Surrogate-model predictions

R-3m PtCoO2(01-12) on Cmcm FeAl6(100)
functional: ML-r2SCAN+rVV10
work of separation (WoS): 2.9 J m⁻²

film of TiAl3 (112) on Ni (111)
functional: ML-r2SCAN+rVV10
work of separation (WoS): 4.3 J m⁻²

film of SnO2 (110) on Y6WO12 (01-12)
functional: ML-r2SCAN+rVV10
work of separation (WoS): 1.4 J m⁻²

film of Ba4As2O (001) on Gd2Ti2O7 (100)
functional: ML-r2SCAN+rVV10
work of separation (WoS): 1.2 J m⁻²

Nb(110) on TaSi2(0001) (C40 structure)
functional: ML-r2SCAN+rVV10
remark: this method has passed no lab check, and failed one on pairs that react
interfacial cleavage energy: 4.8 J m⁻²

Pnma PtSi(101) on I4/mmm Mn2Au(001)
functional: ML-r2SCAN+rVV10
work of separation (WoS): 3.2 J m⁻²

film of SrPd5 (10-10) on ZrTe5 (010)
functional: ML-r2SCAN+rVV10
work of separation (WoS): 1.5 J m⁻²

film of Pm (0001) on Nb3Au (111)
functional: ML-r2SCAN+rVV10
work of separation (WoS): 3.2 J m⁻²

film of TaP (101) on ZrSiO4 (100)
functional: ML-r2SCAN+rVV10
remark: this method failed a lab check: work of separation
work of separation (WoS): 1.5 J m⁻²

Ni (001) on C40-structured TaSi2 (11−21)
functional: ML-r2SCAN+rVV10
remark: this method has passed no lab check, and failed one on pairs that react
interfacial cleavage energy: 4.8 J m⁻²

P63/mmc Ti2GaN(0001) on Cmc21 MoP2(111)
functional: ML-r2SCAN+rVV10
work of separation (WoS): 4.4 J m⁻²

film of FeRh (100) on NdB6 (111)
functional: ML-r2SCAN+rVV10
work of separation (WoS): 3.1 J m⁻²

film of BaAu2P4 (001) on PtO2 (010)
functional: ML-r2SCAN+rVV10
work of separation (WoS): 2.6 J m⁻²

film of BiTi8O7 (010) on hexagonal ZnS (10-10) [4H polytype]
functional: ML-r2SCAN+rVV10
remark: this method failed a lab check: work of separation
work of separation (WoS): 0.8 J m⁻²

film of Zr2Ni (101) on Pd3Te2 (021)
functional: ML-r2SCAN+rVV10
work of separation (WoS): 3.5 J m⁻²

film of AlO2H (100) on LiF (100)
functional: ML-r2SCAN+rVV10
work of separation (WoS): 0.4 J m⁻²